Machine-learning estimates, not calculations

With ML-estimated r2SCAN+rVV10, we obtain for P21/c Co2Al9(001) on Fm-3m NaF(100) (remark: this method failed a lab check: work of separation) a work of separation of 0.82 J/m².
With ML-estimated r2SCAN+rVV10, we obtain for I4/mmm Pt2Si(100) on Fdd2 Ba3P4(110) (remark: this method failed a lab check: work of separation) a work of separation of 1.7 J/m².